# Values estimated by a neural network (not first-principles results)

Ba15MnO17 (Pmm2) by ML-HSE06, on the structure from r2SCAN+rVV10 → electronic permittivity in HSE06 3.8
trigonal MgMn₂O₃ (P-3m1, No. 164) by ML-r2SCAN+U and HSE06 → electronic permittivity 3.9
rhombohedral MgSnF₆ (R-3, No. 148) by ML-r2SCAN → electronic permittivity 2.0
orthorhombic K₂CoSiO₄ (Pca2₁, No. 29) by ML-HSE06, on the structure from r2SCAN+U → electronic permittivity 2.6